| formula | space group | method | formation energy [eV/atom] |
|---|---|---|---|
| monoclinic Si3Ni3Te4Pd5Ru | P2/m, #10 | ML-r2SCAN+rVV10 | -0.39 |